All results below come from a machine-learned surrogate that estimates what the named method would give; none is a calculation or measurement. Some random noise has been added.

The table lists the ML-predicted HSE06 pair binding energy for substitutional Cu and interstitial Mo on neighbouring sites in germanium (remark: all defects neutral) as 1.8 eV.
ML-predicted HSE06 puts the binding energy (drop in energy from two distant neutral defects to one neutral pair) for the W_i defect in the first coordination shell of substitutional Al in silicon at 1.5 eV.
According to ML-predicted HSE06, the total cluster binding energy for the vacancy-dopant cluster Mg2BeV in Si (remark: all defects neutral) equals 5.07 eV.
For an extra Pd atom between lattice sites bound to the vacancy-centred Bi2V cluster in Si, the attachment energy (one extra neutral interstitial joining a neutral cluster, positive if bound) at the ML-predicted HSE06 level of theory is about 2.3 eV.
The entry for an extra B atom between lattice sites bound to the dopant-decorated vacancy S4V in germanium (remark: all defects neutral) records the ML-predicted HSE06 binding energy of the added interstitial as 3.6 eV.
ML-predicted HSE06 predicts the cluster binding energy (isolated neutral vacancy and dopants minus the neutral cluster) for a vacant site bordered by two As and one N in substitutional positions in germanium to be about 4.58 eV.
If ML-predicted HSE06 is used for a single C interstitial with the Zn-on-Ge substitution as its nearest neighbour in SiGe (F-43m), the resulting binding energy (separated minus paired, all defects neutral) is 1.7 eV.
Within ML-predicted HSE06, the neutral-interstitial binding energy for an extra O atom between lattice sites held at a vacancy whose nearest neighbours include three N in Ge (Fd-3m) comes to about 1.3 eV.
